Li20Hf5Se12O8 (space group I-42m)
functional: ML-r²SCAN+rVV10
distance to the next valence band: 0.021 eV

MgAu$_2$F$_8$ (space group Pnnm, orthorhombic)
functional: ML-DFT-r2SCAN
distance to the next valence band: 0.001 eV

Sn$_3$I$_2$BrClF$_2$ (space group P2$_1$/m, monoclinic)
functional: ML-DFT-r2SCAN
distance to the next valence band: 0.050 eV

SrCa$_2$Hf$_2$O$_7$ (space group Imm2, orthorhombic)
functional: ML-DFT-r2SCAN
distance to the next valence band: 0.011 eV